A machine-learned model estimated all of the following values to approximate the stated functional; they are not calculations or measurements. Some random noise has been added.

Our ML-HSE06 estimate of the binding energy (neutral defects, positive = bound) for a substitutional Ru atom neighboring a substitutional Ti atom in diamond cubic silicon is about 1.1 eV.
The binding energy (positive if they attract) (between neutral defects) for the Co-Cd pair (Co_i–Cd_Si) in Si-I, according to ML-HSE06, is about 1.9 eV.
According to ML-HSE06, the complex binding energy (positive if bound) for neutral pair from neutral constituents for Au on Al's site next to Br on As's site in zinc-blende AlAs (F-43m) equals about 2.81 eV.
The ML-HSE06 pair binding energy (positive if bound) for neutral pair from neutral constituents for chlorine at an interstitial site complexed with arsenic-site tellurium (Cl_i–Te_As) in AlAs is 1.5 eV.
When the (C_i + Mn_i) complex in rhombohedral AlLaO3 is treated with ML-HSE06, the binding energy of the complex (neutral defects, positive = bound) is 4.61 eV.
For Nb (110) on ZrO2 (101) (tetragonal zirconia type) with hydrogen at 1/3 monolayer coverage where the two meet (remark: this method failed a lab check: a work of adhesion's change between two substrates), the separation energy per unit area (after relaxation, impurity kept on the side that minimizes the energy) expected from ML-r2SCAN+rVV10 is 1.7 J/m2.
Based on ML-HSE06, the binding energy E$_{b}$ (neutral pair from neutral constituents, positive = bound) for Bi on Ga's site next to interstitial Co in zinc-blende GaSb (F-43m) is estimated at 0.8 eV.
For reference, the ML-HSE06 pair binding energy (energy cost of separating the pair) for neutral defects for a vanadium dopant on a Ti site complexed with an interstitial Ru atom in anatase titanium dioxide (I4₁/amd, No. 141) is about 0.55 eV.
Property: relaxed work of separation; system: the CuZn (110)-on-fluorite-structured CoSi2 (111) interface carrying 0.56 ML of fluorine (remark: not checked against measurements); ML-r2SCAN value: 0.25 J/m2.
As for the carbon interstitial placed at the NiSi2-on-Si (110) interface (remark: an idealized interface), the segregation energy with ML-r2SCAN comes out at -2.2 eV.
At the ML-r2SCAN level, the dopant segregation energy for the Ni_i defect at the interface between a-Ho2Si2O7 and Si (001) (remark: an idealized interface; a learned potential made the glass) is -0.55 eV.
Q: What is the ML-r2SCAN relaxed work of separation (cost per unit area of detaching the film, with the impurity on the more favourable face) for the Au (111)/rutile-structured SnO2 (110) junction incorporating silicon at a dose of 9.3e14 cm^-2 (remark: not checked against measurements)? A: 1.76 J/m2.
At the ML-r2SCAN level, the segregation energy (dopant energy at the best interface site minus that inside the semiconductor) for the Os/Ge (110) heterointerface hosting the lithium interstitial (remark: an idealized interface) is -0.9 eV.
The ML-r2SCAN functional places the interface segregation energy for a single manganese interstitial at the junction of a-Mg0.8Al0.2O1.1 and Si (001) (remark: an idealized interface; a learned potential made the glass) at 0.41 eV.
If you need the relaxed separation work for the CuZn (110)-on-rock salt-structured ZrN (001) interface carrying chromium at 2.1 atoms per nm² (remark: this method has passed no lab check, and failed one on pairs that react), ML-r2SCAN+rVV10 gives 2.67 J/m2.
The ML-r2SCAN number for the dopant segregation energy (positive if the dopant prefers the semiconductor interior to every interface site) of substitutional beryllium at the boundary between Si (001) and a film of VGe2 (CrSi2 type) (remark: an idealized interface) is -2.4 eV.
